Estimates, from a fitted model

Columns: ML-estimated formation enthalpy [eV/atom]; ML-estimated atomic volume [Å³ per atom]
FeIO | -1.05 21.1
Ta5Sn3 (P63/mcm) | -0.17 19.17
BiSCl0.96I0.04 | -0.69 25.7
barium indium oxide (Ba3In4O9) (#148) | -2.31 15.60
I3N | 0.35 36.8
intermetallic La5Sn3 | -0.79 33.4
InZn4Sr2Sb4P | -0.52 26.1
mercury molybdenum sulfide (Hg2MoS4) | -0.45 23.7
rubidium zirconate | -2.76 19.69
intermetallic InRh2 | -0.29 15.51
cerium rhodium oxide (Ce2Rh2O7) (#227) | -2.47 12.13
strontium bismuth iodide (Sr2BiI7) | -1.26 43.4
La2Si3O9 | -3.47 13.56
KH3SO5 | -1.52 12.01
niobium aluminum boride (Nb0.909Al0.4B1.6) | -0.72 10.32
cesium rhenium selenide (CsReSe4) | -0.59 32.3
Dy3Al5O12 | -3.66 10.84
NaCeBr4 | -2.12 31.5
thallium silver sulfide (Tl3AgS2) | -0.30 25.8
Lu2P6Pd5O25 | -2.14 12.71
PIr5 | -0.14 13.97
CdCoC4N7 | 0.18 14.22
titanium orthosilicate | -3.20 10.76
intermetallic YbBi3 | -0.49 29.8
CeAs2S5 | -0.90 23.5
chromium ruthenium oxide (CrRuO3) | -1.69 9.84
Sr2In | -0.39 39.7
intermetallic Ga2Mn | -0.19 15.93
intermetallic In7Cu3 | -0.06 20.4
intermetallic Pd17Yb2 (#166) | -0.31 15.64
CrSc9 | -0.08 23.4
intermetallic Al17Sc2 | -0.22 17.25